Machine-learning estimates, not calculations

We ran ML-r2SCAN+rVV10 on Cs₂HgO₂(001) (I4/mmm) on top of cesium sulfide (001) (Pnma) and found that its work of interfacial separation is 0.3 J m⁻².
When Ta₅Ge₃(110) (I4/mcm) on top of ThRh₃(111) (Pm3̄m) is calculated with ML-r2SCAN+rVV10, the work of interfacial separation is 4.4 J m⁻².
We ran ML-r2SCAN+rVV10 on barium stannate (100) (Pm3̄m) on top of barium cerate (010) (Pnma) and found that its work of interfacial separation is 1.3 J m⁻².
We ran ML-r2SCAN+rVV10 on VTc(110) (Pm3̄m) on top of potassium antimonide (0001) (P6₃/mmc) (remark: this method failed a lab check: work of separation) and found that its work of interfacial separation is 0.9 J m⁻².